Machine-learning estimates, not calculations

## GaAs(110) [F-43m] deposited on CdSnP2(110) [I-42d]
estimated r2SCAN+rVV10 results
work per unit area to separate the interface into two free surfaces: 1.67 J/m2

## TiRu(110) [Pm-3m] deposited on SrH2(011) [Pnma]
estimated r2SCAN+rVV10 results
remark: this method failed a lab check: work of separation
work per unit area to separate the interface into two free surfaces: 1.91 J/m2

## MgBr2(0001) [P-3m1] deposited on MoS2(0001) [R3m]
estimated r2SCAN+rVV10 results
work per unit area to separate the interface into two free surfaces: 0.25 J/m2

## LuMg(111) [Pm-3m] deposited on Nb2GaC(0001) [P6_3/mmc]
estimated r2SCAN+rVV10 results
work per unit area to separate the interface into two free surfaces: 3.17 J/m2